According to ML-r2SCAN meta-GGA, MgNiRhGa in F-43m has a plasma frequency of 5.47 eV. At the ML-r²SCAN, from the Fermi surface level, Ba2ZrLi6 in #164 shows a direction-averaged plasma frequency of 2.11 eV. According to ML-r2SCAN meta-GGA, Mg5Zn2In4 in Pbam has a plasma frequency of 6.64 eV. At the ML-r2SCAN meta-GGA level, Nb5Fe6Pd in #71 shows a plasma frequency of 2.86 eV. At the ML-r2SCAN meta-GGA level, LaCuBi2 in #129 shows a plasma frequency of 4.61 eV. According to ML-r2SCAN meta-GGA, TiMoGaC in #186 has a plasma frequency of 3.95 eV. At the ML-r2SCAN meta-GGA level, Y8RhFe2 in #12 shows a plasma frequency of 1.60 eV. At the ML-r2SCAN meta-GGA level, BeZn4Ga2 in #139 shows a plasma frequency of 7.75 eV. According to ML-r2SCAN meta-GGA, NiIr3Si2 in #26 has a plasma frequency of 2.63 eV. According to ML-r2SCAN meta-GGA, La2Zn2Ga in #65 has a plasma frequency of 3.91 eV. At the ML-r2SCAN meta-GGA level, NdPtSn in #109 shows a plasma frequency of 3.29 eV. According to ML-r2SCAN meta-GGA, Hf3Fe3GeSb2As3 in #156 has a plasma frequency of 2.04 eV.